Machine-learning estimates, not calculations

Au(100) (Fm-3m) on top of HfW2(111) (Fd-3m); estimated r²SCAN+rVV10; ideal work of separation (W_sep): 4.42 J/m2
LiGa(111) (Fd-3m) on top of GaP(111)A (F-43m); estimated r²SCAN+rVV10 (remark: this method failed a lab check: work of separation); ideal work of separation (W_sep): 1.36 J/m2
Li(110) (Im-3m) on top of MoN(10-11) (P63mc); estimated r²SCAN+rVV10; ideal work of separation (W_sep): 2.46 J/m2
YPd3(100) (Pm-3m) on top of Co(10-10) (P63/mmc); estimated r²SCAN+rVV10; ideal work of separation (W_sep): 3.4 J/m2
Pm-3m Ni3Si(110) on Cmcm ZrSi2(021); estimated r²SCAN+rVV10; ideal work of separation (W_sep): 4.3 J/m2
Fm-3m Cu(110) on P4/mmm MnIr(110); estimated r²SCAN+rVV10; ideal work of separation (W_sep): 3.6 J/m2
Ni3Ge(100) (Pm-3m) on top of CaO2(001) (I4/mmm); estimated r²SCAN+rVV10 (remark: this method failed a lab check: work of separation); ideal work of separation (W_sep): 4.21 J/m2
P6/mmm YSi2(11-20) on Pm-3n V3Sn(111); estimated r²SCAN+rVV10; ideal work of separation (W_sep): 3.38 J/m2
Fm-3m Al(110) on I-42m Cu2ZnSiTe4(110); estimated r²SCAN+rVV10 (remark: this method failed a lab check: work of separation); ideal work of separation (W_sep): 0.88 J/m2
P42/mnm Bi2MgO6(101) on Cmc21 Mg2PN3(100); estimated r²SCAN+rVV10; ideal work of separation (W_sep): 2.41 J/m2
Fm-3m Rh(100) on P63/mmc Zr(0001); estimated r²SCAN+rVV10; ideal work of separation (W_sep): 6.25 J/m2
BaCl2(100) (Pnma) on top of ScN(100) (Fm-3m); estimated r²SCAN+rVV10; ideal work of separation (W_sep): 0.36 J/m2